# Learned estimates of DFT results for known or invented materials (not simulated directly)

* single-layer GaTe in contact with Nb(110): ML-r2SCAN+rVV10 unrelaxed separation energy per unit area 1.38 J m-2
* single-layer PtSe<sub>2</sub> in contact with Sc(0001): ML-r2SCAN+rVV10 unrelaxed separation energy per unit area 3.81 J m-2
* single-layer PtSe<sub>2</sub> in contact with AuAl<sub>2</sub>(111): ML-r2SCAN+rVV10 unrelaxed separation energy per unit area 0.91 J m-2
* single-layer MoTe<sub>2</sub> in contact with VS<sub>2</sub>: ML-r2SCAN+rVV10 unrelaxed separation energy per unit area 0.35 J m-2
* single-layer PtSe<sub>2</sub> in contact with Ag(110): ML-r2SCAN+rVV10 unrelaxed separation energy per unit area 0.93 J m-2
* single-layer BiOBr in contact with Au(110): ML-r2SCAN+rVV10 unrelaxed separation energy per unit area 0.45 J m-2
* monolayer PdSe2 on Cu(111): ML-r2SCAN+rVV10 unrelaxed separation energy per unit area 1.87 J m-2
* monolayer PtTe2 on V(110): ML-r2SCAN+rVV10 unrelaxed separation energy per unit area 2.19 J m-2
* single-layer WSSe (S side down) in contact with PtTe: ML-r2SCAN+rVV10 unrelaxed separation energy per unit area 0.33 J m-2
* single-layer MoS<sub>2</sub> in contact with PtTe: ML-r2SCAN+rVV10 unrelaxed separation energy per unit area 0.33 J m-2
* single-layer HfSe<sub>2</sub> in contact with Y(10-10): ML-r2SCAN+rVV10 unrelaxed separation energy per unit area 2.08 J m-2
* single-layer GeS in contact with Ga(010): ML-r2SCAN+rVV10 unrelaxed separation energy per unit area 1.12 J m-2
* single-layer PdS<sub>2</sub> in contact with Re(0001): ML-r2SCAN+rVV10 unrelaxed separation energy per unit area 3.47 J m-2
* single-layer BiOBr in contact with PdBi<sub>2</sub>: ML-r2SCAN+rVV10 unrelaxed separation energy per unit area 0.28 J m-2
* monolayer HfSe2 on Tl(0001): ML-r2SCAN+rVV10 unrelaxed separation energy per unit area 0.55 J m-2
* single-layer MoS<sub>2</sub> in contact with Ni(111): ML-r2SCAN+rVV10 unrelaxed separation energy per unit area 1.46 J m-2